Surrogate-model predictions

ML-estimated r2SCAN+rVV10 gives the Cr5B3(112)/Tm2O2S(0001) interface (remark: this method failed a lab check: work of separation) a work of separation per unit area of 2.61 J/m². ML-estimated r2SCAN+rVV10 predicts that CuPd(110) on WO3(−101) (monoclinic tungsten trioxide structure) (remark: this method failed a lab check: a work of adhesion's change between two substrates) has an interface separation energy of 0.7 J/m².